Calculated results with some random noise added

bulk 2H-WSe2, P on Se's site next to a vacancy of W / approximate HSE06 (remark: P_Se–v_W can rearrange into a lower defect) / -1/-2 level, VBM-referenced: 0.89 eV
4H-SiC, 1NN complex of B at a site normally held by C with the Mg-on-Si substitution / approximate HSE06 (remark: B_C–Mg_Si(+3) can rearrange into a lower defect; B_C–Mg_Si can rearrange into a lower defect) / location of ε(+3/-1) above the valence band edge: 0.61 eV
ferroelectric orthorhombic HfO2, complex of Mg at a Hf site and Ti replacing a Hf atom / approximate HSE06 (remark: Mg_Hf–Ti_Hf(-4) may not be converged) / transition level for -3/-4 relative to the VBM: 5.94 eV
wurtzite ZnO, N substituting for O and S occupying one O site side by side / approximate HSE06 (remark: N_O–S_O can rearrange into a lower defect) / transition level above valence band (+2/+1): 0.16 eV
beta-Si3N4, substitutional Si on the N site directly beside Ge occupying one Si site / approximate HSE06 (remark: Ge_Si–Si_N(+1) can rearrange into a lower defect; the host may rearrange around Ge_Si–Si_N(+1); Ge_Si–Si_N can rearrange into a lower defect) / position of the +1/-1 level above the VBM: 2.59 eV
cubic In2O3, complex of the C-on-O substitution and one Hf atom in place of a host In atom at nearest-neighbour separation / approximate HSE06 (remark: C_O–Hf_In(+2) has rearranged away from the named sites) / ε(+2/0) − E_V: 2.6 eV
hexagonal La2O3 (P-3m1), Si_La-Sr_La pair / approximate HSE06 / ε(0/-2) above the valence band maximum: 4.89 eV
monoclinic ZrO2, complex of the Ta-on-Zr substitution and C on the O sublattice at nearest-neighbour separation / approximate HSE06 / ε(+5/-1) above the valence band maximum: 2.51 eV
diamond cubic Si, Pt atom occupying a Si site paired with a Sb_Si substitution / approximate HSE06 / +1/0 level relative to the VBM: 0.38 eV
zinc-blende GaAs, nearest-neighbor pair of oxygen replacing an arsenic atom and copper in place of one gallium atom / approximate HSE06 / energy of the 0/-1 transition above the valence band top: -0.27 eV
HfZrO4 (Pc), Zr vacancy, an ordered alloy / approximate HSE06 (remark: v_Zr can rearrange into a lower defect) / transition level above valence band (-2/-4): 2.12 eV
alpha-Al2O3 (R-3c), Mg on Al's site next to Mg on Al's site / approximate HSE06 / transition level for 0/-1 relative to the VBM: 0.8 eV
rutile SnO2, nearest-neighbour pair of one Zn atom in place of a host Sn atom and Ta on the Sn sublattice / approximate HSE06 / 0/-1 level relative to the VBM: 0.86 eV
β-Ga2O3, Be_Ga substitutional defect with N at a site normally held by O as its nearest neighbour / approximate HSE06 (remark: Be_Ga–N_O(+2) has rearranged away from the named sites; the host may rearrange around Be_Ga–N_O(+2); Be_Ga–N_O(+1) is lower with its parts further apart) / ε(+2/+1) − E_V: 1.81 eV
cubic InP (F-43m), O replacing a P atom / approximate HSE06 (remark: at or just beyond a band edge in HSE06) / 0/-1 level, VBM-referenced: 1.64 eV